Machine-learning estimates, not calculations

Task: estimate the ML-HSE result for a pair made of K in an interstitial position and Cu in an interstitial position (K_i–Cu_i) in hafnium dioxide (HfO2) [Pca21, No. 29] (remark: shallow levels aren't counted).
Answer: transition level ε(0/−2) measured down from the CBM 0.49 eV